Output of a DFT surrogate for possibly hypothetical materials:

ML-r²SCAN predicts that Br<sub>2</sub>FeMo (Cmcm, no. 63) has an enthalpy of formation of -0.36 eV atom⁻¹.

ML-r²SCAN gives Ag<sub>6</sub>Y<sub>5</sub>Yb (Cmmm, no. 65) an enthalpy of formation of -0.32 eV atom⁻¹.

ML-r²SCAN gives Bi<sub>6</sub>CdO<sub>20</sub>V<sub>4</sub> (P-1, no. 2) an enthalpy of formation of -1.94 eV atom⁻¹.

ML-r2SCAN+rVV10 predicts that La4PNi2 (Cmcm) has an enthalpy of formation of -0.60 eV atom⁻¹.

ML-HSEsol gives Ge<sub>2</sub>K<sub>2</sub>O<sub>7</sub>Pb<sub>2</sub> (P-3, no. 147) an enthalpy of formation of -1.68 eV atom⁻¹.

ML-r²SCAN gives CaAc5 (P4/mmm) an enthalpy of formation of 0.00 eV atom⁻¹.

ML-r²SCAN gives Ag<sub>2</sub>Sc<sub>3</sub> (I4/mmm, no. 139) an enthalpy of formation of -0.17 eV atom⁻¹.

ML-r²SCAN predicts that Ca10H15I3F2 (P-1) has an enthalpy of formation of -1.16 eV atom⁻¹.

ML-r²SCAN gives Hf<sub>4</sub>Ir<sub>5</sub>Ni<sub>2</sub>Pt<sub>5</sub> (C2, no. 5) an enthalpy of formation of -0.84 eV atom⁻¹.

ML-r²SCAN predicts that CuGa<sub>3</sub>P<sub>2</sub>Se<sub>2</sub> (P-4m2, no. 115) has an enthalpy of formation of -0.54 eV atom⁻¹.

ML-HSE06 predicts that Mg<sub>3</sub>MnNi<sub>4</sub>O<sub>48</sub>V<sub>16</sub> (C2, no. 5) has an enthalpy of formation of -2.35 eV atom⁻¹.

ML-r²SCAN predicts that HfCoAl (P-62m) has an enthalpy of formation of -0.48 eV atom⁻¹.